Machine-learning estimates, not calculations

When B-ended ScB2(11−21) covered by Pt3Sn(111) is calculated with ML-estimated r2SCAN+rVV10 (remark: this method has passed no lab check, and failed one on pairs that react), the work of separation is 3.8 J/m^2.

We ran ML-estimated r2SCAN+rVV10 on P-3m1 Tm2O2S(01-11) on C2/m Ga4GeO8(001) and found that its work of separation is 1.21 J/m^2.

When AlTaO4(001)/hexagonal BN(0001) is calculated with ML-estimated r2SCAN+rVV10, the work of separation is 0.37 J/m^2.

When SrCO3(101)/MgS(100) is calculated with ML-estimated r2SCAN+rVV10, the work of separation is 0.48 J/m^2.